Estimates, from a fitted model

# ML-estimated direct band gap [electronvolts]
V0.2Hf0.8N0.5O1.5 | 2.33
Ag2ZnSiSe4 | 2.31
MgCu3Ti4O12 | 2.26
SbHfI | 0.76
Sn0.65In0.35S | 1.45
HgHoCuSe3 | 1.44
Zn2SiSe4 | 3.07
Ge0.54Sn0.46S | 1.46
C4H2SbS3 | 1.89
BiSe0.8Te0.2Br | 1.34
B0.03Al0.99In1.96Ga1.02P4 | 2.32
(CH3GeH3)3Bi2I9 | 2.14
NaMg4Sb3 | 1.60
CdDyAgSe3 | 2.12
K2Zn3Ge2Se8 | 2.53
Sb0.29Bi0.71SeI | 1.39
KAl6GaSe2S9 | 3.96
SbGeTe3 (R-3, rhombohedral) | 0.51
TbMnS3 | 1.12
PH4CdCl3 | 5.31
LaTeBr | 2.03
Pb0.37Sr0.63Ti0.995Mn0.005O3 | 3.59
TaCoPb | 1.52
Ge0.5Ba0.5S (Pnma, orthorhombic) | 2.58
HfW3O11 | 4.45
Ge0.45Sn0.55S | 1.42
In1.9Fe0.1O3 | 2.91
Eu3Ag2Si2Se8 | 2.14
KSr2Cl5 | 7.71
Rb2PtCl4 (rubidium tetrachloroplatinate(II)) | 3.44
Al3CrSe6 | 1.93
NaCeIn4Se8 | 1.56